Q: What does ML-r²SCAN give for a dilute Mg impurity in fcc Al?
A: The ΔH_sol (elemental solute reference) is 0.29 eV.

Q: What does ML-r²SCAN give for LaYAl (space group No. 129)?
A: The predicted electronic band gap is 0.00 eV.

Task: estimate the ML-r²SCAN+rVV10 result for Li₃Zr₉V₄Hg₂Te₂₆ (space group No. 115).
Answer: modulus of rigidity 18.2 GPa

Q: What does ML-r²SCAN+rVV10 give for Mo(110) on Ta-ended TaN(0001) (tungsten carbide structure) (remark: this method failed a lab check)?
A: The interfacial work of separation is 6.00 J/m2.

Q: What does ML-HSE06+SOC give for the Al₀.₃₇₅Ga₀.₆₂₅As/In₀.₃₁₂₅Al₀.₆₈₇₅As₀.₉₃₇₅P₀.₀₆₂₅ interface grown on ZnSe(110) (remark: this method failed a lab check)?
A: The conduction band discontinuity ΔEc (positive if higher in In₀.₃₁₂₅Al₀.₆₈₇₅As₀.₉₃₇₅P₀.₀₆₂₅) is -0.21 eV.

Task: estimate the ML-r²SCAN with HSE06's shift result for a-Se₀.₆₈Te₀.₂₆As₀.₀₆ (remark: a learned potential made the glass; this method failed a lab check).
Answer: predicted Tauc gap 0.96 eV

Task: estimate the ML-r²SCAN+rVV10 with HSE06 band edges result for Pm-3m LiTl(110) on P21/m V2O5(001) (remark: this method failed a lab check).
Answer: Schottky barrier height for electrons 0.28 eV

Q: What does ML-DD-RSH-CAM give for a native calcium interstitial (Caᵢ) in BaCaSi (space group No. 62) (remark: further charges may be stable)?
A: The (0/+1) CTL above the VBM is 0.57 eV.

Q: What does ML-r²SCAN give for AgBeF₅ (space group No. 14)?
A: The electron effective mass is 4.4 m_0.

Q: What does ML-HSE give for an oxygen vacancy defect (Vac_O) in HgTiO₃ (space group No. 99) (remark: further charges may be stable)?
A: The (0/+1) CTL above the VBM is 2.37 eV.

Q: What does ML-r²SCAN+rVV10 give for R-3m Sb2Te3(0001) on P41212 TeO2(110) (remark: this method failed a lab check)?
A: The interfacial work of separation is 0.23 J/m2.

Q: What does ML-r²SCAN give for In₇Ni₂Al₂ (space group No. 12)?
A: The incompressibility is 69 GPa.